Estimates for ideal, clean interfaces

ML-estimated r²SCAN+rVV10 gives barium(110) in contact with Al-terminated lithium aluminate (101) (remark: this method failed a lab check: a work of adhesion's change between two substrates) an ideal work of separation (W_sep) of 1.63 J/m^2.
ML-estimated r²SCAN+rVV10 predicts that a HfSiS(001)/Ir2Si(100) junction has a separation work of 1.85 J/m^2.
ML-estimated r²SCAN+rVV10 predicts that a tellurium trioxide (10-11)/MgMoN2(0001) junction has a separation work of 4.42 J/m^2.
ML-estimated r²SCAN+rVV10 gives I41/amd YSi2(101) on P4/nmm BiOBr(001) (remark: this method failed a lab check: work of separation) a separation work of 0.71 J/m^2.
ML-estimated r²SCAN+rVV10 gives a gadolinium antimonide (100)/BiTi8O7(010) junction a separation work of 1.53 J/m^2.
ML-estimated r²SCAN+rVV10 gives a Bi12GeO20(100)/GeAsSe(001) junction a separation work of 0.32 J/m^2.
ML-estimated r²SCAN+rVV10 gives a Ti3Se4(10-10)/lutetium titanate (110) junction (remark: this method failed a lab check: work of separation) a separation work of 1.6 J/m^2.
ML-estimated r²SCAN+rVV10 gives tin(100) in contact with N-terminated ditantalum nitride (−12−11) (remark: this method has passed no lab check, and failed one on pairs that react) an ideal work of separation (W_sep) of 1.84 J/m^2.
ML-estimated r²SCAN+rVV10 predicts that Im-3m Cr(100) on Pnma Ca2Si(100) (remark: this method failed a lab check: work of separation) has a separation work of 1.35 J/m^2.
ML-estimated r²SCAN+rVV10 gives a lanthanum vanadate (001)/KYS2(0001) junction a separation work of 0.36 J/m^2.
ML-estimated r²SCAN+rVV10 predicts that Im-3m Mo(100) on C2/m Y2Si2O7(110) (remark: this method failed a lab check: work of separation) has a separation work of 1.69 J/m^2.
ML-estimated r²SCAN+rVV10 gives a Mo2GaC(0001)/PrMg2(111) junction a separation work of 3.36 J/m^2.